Machine-learning estimates, not calculations

m-HfO2, nearest-neighbour pair of the F-on-O substitution and Se occupying one O site by surrogate HSE06 => neutral-state association energy 0.51 eV
rock-salt MgO, single Hf atom replacing Mg directly beside N substituting for O by estimated HSE06 => neutral complex dissociation energy 4.47 eV
beta-Ga2O3 (space group C2/m), substitutional Ca on the Ga site and Sn occupying one Ga site on neighbouring sites by ML-predicted HSE06 => equilibrium binding energy at the conduction band's bottom 0.42 eV
c-Si, substitutional sulfur on the silicon sublattice next to a beryllium interstitial by ML-predicted HSE06 (remark: shallow levels aren't counted) => +1/0 level relative to the VBM 0.74 eV